Machine-learning estimates for materials that may not exist.

When the orthorhombic titanium digermanide (010)/hexagonal Ta$_5$N$_6$(0001) interface is calculated with ML-r2SCAN+rVV10 (remark: this method failed a lab check), the ideal work of separation is 2.4 J m-2.
When Pnma Sb2S3(100) on P-4m2 InGaAs2(100) [zincblende (110)] is calculated with ML-r2SCAN+rVV10 (remark: this method failed a lab check), the ideal work of separation is 0.3 J m-2.
When the cubic potassium magnesium fluoride (100)/tetragonal Rb$_2$CaH$_4$(001) interface is calculated with ML-r2SCAN+rVV10 (remark: this method failed a lab check), the ideal work of separation is 0.9 J m-2.
When the B2 TiTc(110)/monoclinic hafnium oxide (111) interface is calculated with ML-r2SCAN+rVV10 (remark: this method failed a lab check), the ideal work of separation is 2.2 J m-2.
When P4/mbm Mo3B2(100) on P-43m Cu3NbS4(110) is calculated with ML-r2SCAN+rVV10 (remark: this method failed a lab check), the ideal work of separation is 2.5 J m-2.
When the hexagonal copper aluminum oxide (11$\bar{2}$0)/tetragonal copper aluminum disulfide (101) interface is calculated with ML-r2SCAN+rVV10 (remark: this method failed a lab check), the ideal work of separation is 1.1 J m-2.
When the hexagonal samarium(0001)/cubic potassium zinc fluoride (100) interface is calculated with ML-r2SCAN+rVV10 (remark: this method failed a lab check), the ideal work of separation is 2.5 J m-2.
When the hexagonal ruthenium(0001)/tetragonal thallium indium diselenide (100) interface is calculated with ML-r2SCAN+rVV10 (remark: this method failed a lab check), the ideal work of separation is 1.7 J m-2.
We ran ML-r2SCAN+rVV10 on the cubic rubidium chloride (100)/cubic zirconia(110) interface (remark: this method failed a lab check) and found that its ideal work of separation is 0.5 J m-2.
We ran ML-r2SCAN+rVV10 on the tetragonal tin(100)/orthorhombic molybdenum trioxide (100) interface (remark: this method failed a lab check) and found that its ideal work of separation is 0.6 J m-2.
When P-3m1 BaMg2As2(10-11) on Fm-3m LiF(100) is calculated with ML-r2SCAN+rVV10 (remark: this method failed a lab check), the ideal work of separation is 0.4 J m-2.
When the B1 sodium iodide (100)/hexagonal beryllium oxide (11$\bar{2}$0) interface is calculated with ML-r2SCAN+rVV10 (remark: this method failed a lab check), the ideal work of separation is 0.3 J m-2.